Predictions of a model fitted to DFT for real and hypothetical materials

At the ML-r2SCAN meta-GGA level, Li2Mg30Zn8O39 (space group P4/mmm) shows a bulk elastic modulus of 168 GPa.
At the ML-r2SCAN meta-GGA level, the Mn_Ta–Ta_Mn double antisite in TaMn2Si4 (space group Immm) (charge: 0) shows an antisite pair formation energy (nearby sites) of 1.13 eV.
According to ML-r2SCAN meta-GGA, Ag2WSe4 (space group I-42m) has an effective hole mass of 0.88 m0.
At the ML-r2SCAN+U+rVV10 level, C4H16Cr2Bi2O14P2 (space group P21/c) shows an electron effective mass m* of 5.1 m0.
According to ML-r2SCAN with HSE06 band edges, La_i in LaGaO3 (space group Cmcm) (at the chemical potential limit most favorable to the defect) (remark: further charges may be stable) has a formation energy for E_F in the middle of the band gap of 1.50 eV.
According to ML-r2SCAN+D3, non-crystalline Ge–Sb–Se (8 at.% Ge, 13 at.% Sb and 79 at.% Se) (remark: a learned potential made the glass) has an estimated E_gap (excl. tail states) of 1.37 eV.
According to ML-r2SCAN meta-GGA, Hf5Rh4Pd (001) (space group P4/mmm) has an electron work function of 4.25 eV.
At the ML-r2SCAN+rVV10 and PBEsol+U level, Ga2SiTe5 (space group Imm2) shows a static relative permittivity of 13.9.
At the ML-HSE06 hybrid DFT level, NaSb3O8 (space group Immm) shows an estimated energy gap of 2.47 eV.
According to ML-r2SCAN+rVV10 with HSE06 band edges, the interface between Tl(0001) and YAlO3(100) has an n-type Schottky barrier of 2.99 eV.
According to an ML model of the study of adsorption in HSE06 (starting from r2SCAN's structures), the (101) surface of BaLa4Cu5 (space group P4/mmm) has a HSE06 adsorption energy of CO of -1.87 eV.
At the ML-r2SCAN+U level, K2VF5 (space group Immm) shows an E_form of -3.18 eV per atom.
According to ML-r2SCAN meta-GGA, Sn/6H-SiC(0001) has an interfacial energy γ of 1.60 J/m².
At the ML-r2SCAN meta-GGA level, Ge3AsRh2 (space group C2) (remark: without LO-TO splitting) shows a highest optical phonon frequency at Γ of 282 cm⁻¹.
At the ML-r2SCAN meta-GGA level, YIrN2 (space group R-3m) shows a G-modulus of 131 GPa.
According to ML-r2SCAN meta-GGA, BaCeGa2Sn2 (space group P6_3/mmc) has a bulk elastic modulus of 47.9 GPa.
According to ML-r2SCAN meta-GGA, titanium in copper at 700 K has a ΔG_seg at grain boundaries of -0.43 eV.
According to ML-r2SCAN+rVV10 with HSE06 band edges, Fm-3m Ni(111) on R-3m Bi2Te2Se(0001) (remark: this method failed a lab check) has an n-type Schottky barrier of -0.76 eV.
According to ML-r2SCAN meta-GGA, NdPtSn (10-10) (space group P-62m) has a surface energy per unit area of 1.23 J/m².
At the ML-G0W0 with spin-orbit coupling level, LaHfGaHN3 (space group Pna2_1) shows an estimated energy gap of 3.44 eV.
At the ML-r2SCAN+rVV10 level, Sc2HfAs2 (space group P4/mbm) shows an E_form of -1.19 eV per atom.
According to ML-r2SCAN with HSE06's shift, non-crystalline bismuth aluminum oxide (Bi0.76Al0.24O1.5) (remark: a learned potential made the glass; this method failed a lab check) has an estimated Tauc bandgap E_g of 3.20 eV.
At the ML-DD-RSH-CAM level, In_W in orthorhombic In2W3O12 (remark: further charges may be stable) shows a (0/+) charge transition level above the VBM of 3.89 eV.
At the ML model of the study of a defect (r2SCAN, against HSE06's band edges, with one trapped carrier's self-interaction removed) level, Ca_Tm in BaTm2O4 (space group Cmcm) (remark: further charges may be stable) shows a mid-gap defect formation energy in the most favourable chemical-potential limit of -0.12 eV.